At the ML-r2SCAN level, HfSc2Al2Sn9Pd4 (P-31m) shows a ΔH_f of -0.42 eV atom⁻¹.
According to ML-HSE06, RaCl₂ (radium chloride) (P1) has an estimated band gap E_g of 6.25 eV.
According to ML-r2SCAN, largely disordered La₃Pt in contact with a-SiO₂ (remark: a learned potential made the glass; this method failed a lab check) has an eWF of 3.03 eV.
According to ML-r2SCAN+rVV10 with HSE06 band edges, the CaNb₂O₄ (100) (Pbcm)/Xe (111) (Fm3̄m) heterointerface has a valence band offset ΔE_v (positive if lower in Xe) of 4.96 eV.
At the ML-r2SCAN level, mercury in hexagonal close-packed cobalt at 800 K shows a Gibbs energy of GB segregation of -0.62 eV.
According to ML-r2SCAN, a neutral Sr vacancy in SrPd2P4 (Fddd) (Sr-rich) has an E_form of 3.87 eV.
At the ML-r2SCAN+rVV10 level, ZnSnAs₂ (110) (I4̄2d) with a CaSnO₃ (0001) (R3̄) overlayer (remark: this method failed a lab check) shows an ideal work of separation (W_sep) of 0.39 J/m^2.
At the ML-r2SCAN+rVV10 level, the (001) surface of TlSO2Br (Pmmn) (from the bulk band edges) shows an ionization potential (IP) of 6.11 eV.
According to ML-r2SCAN+rVV10, the (0001) face of MgZrO₃ (magnesium zirconate) (R3̄) has an ionization potential (IP) of 6.12 eV.
At the ML-r2SCAN level, AgZnAl2 (R3m) shows an estimated band gap E_g of 0.00 eV.
According to an ML model of the study of a defect (r2SCAN, against HSE06's band edges), aluminum-site cobalt in ordered Ga₀.₇₅Al₀.₂₅P (I4̄2m) (remark: further charges may be stable) has an E_f(defect) at E_F = (E_V + E_C)/2 for the most favorable chemical potentials of 1.22 eV.
According to ML-r2SCAN+rVV10, the GeAs₂S₆ homobilayer (remark: this method failed a lab check) has a work of adhesion (W_ad) of 0.262 J/m^2.